Estimated by a model fitted to DFT

When a complex of As in place of one O atom and La on the Zr site in monoclinic ZrO2 [P21/c] is calculated with ML-predicted HSE06 (remark: shallow levels aren't counted), the 0/-2 charge-state transition energy above the VBM is 2.82 eV.
When N at an interstitial site as a nearest neighbour of an interstitial Mn atom in baddeleyite-type HfO2 is calculated with estimated HSE06 (remark: shallow levels aren't counted), the +2/+1 level, VBM-referenced is 2.34 eV.
When the V_Al-Cu_i complex in θ-Al2O3 is calculated with ML-HSE06 (remark: shallow levels aren't counted), the 0/-1 ionization level above the VBM is 2.77 eV.